Surrogate-model predictions

At the estimated r²SCAN+rVV10 level, the NiCl2(0001)/CsBr(110) interface shows an ideal work of separation (W_sep) of 0.22 J m⁻².
At the estimated r²SCAN+rVV10 level, the ZrSiS(001)/SiO2(001) (I-42d) interface (remark: this method failed a lab check: work of separation) shows an ideal work of separation (W_sep) of 1.23 J m⁻².
According to estimated r²SCAN+rVV10, the InF3(0001)/BaI2(001) interface has an ideal work of separation (W_sep) of 0.67 J m⁻².
At the estimated r²SCAN+rVV10 level, the CuAl2(101)/TiO2(100) (P4_2/mnm) interface (remark: this method failed a lab check: work of separation) shows an ideal work of separation (W_sep) of 1.28 J m⁻².
At the estimated r²SCAN+rVV10 level, the Ti(0001)/KTbS2(10-14) interface (remark: this method failed a lab check: work of separation) shows an ideal work of separation (W_sep) of 2.01 J m⁻².
At the estimated r²SCAN+rVV10 level, the AcH2(111)/Ba2ZrS4(001) interface (remark: this method failed a lab check: work of separation) shows an ideal work of separation (W_sep) of 0.87 J m⁻².
According to estimated r²SCAN+rVV10, the Ta(110)/Fe3O4(110) interface has an ideal work of separation (W_sep) of 3.66 J m⁻².
At the estimated r²SCAN+rVV10 level, the TiSi2(010) (Cmcm)/TbMg(110) interface shows an ideal work of separation (W_sep) of 2.6 J m⁻².